Values estimated by a neural network for possibly hypothetical materials (not simulated directly)

Calculations on Ni(001) on HfSi2(111) (C49 structure) with ML-r2SCAN+rVV10 (remark: this method failed a lab check) yield a Young contact angle θY of 63 deg.
Calculations on Pt3Sn(111) on VSi2(11−21) (C40 structure) with ML-r2SCAN+rVV10 (remark: this method failed a lab check) yield a Young contact angle θY of 15 deg.